crystal & space group & method & αV/3 at 300 K (r2SCAN) [×10⁻⁶ K⁻¹] \\
\hline
orthorhombic Th2SiH2S & Pnma, orthorhombic & ML-r²SCAN+rVV10, quasi-harmonic to first order & 9 \\
monoclinic Co2RaS4 & P2/m, monoclinic & ML-r²SCAN, quasi-harmonic to first order & 11 \\
monoclinic Cd2Zn2Be2Te3Se3 & C2, monoclinic & ML-r²SCAN+rVV10, quasi-harmonic to first order & 8 \\
cubic Au4Rh7IrZn & F-43m, cubic & ML-r²SCAN, quasi-harmonic to first order & 11 \\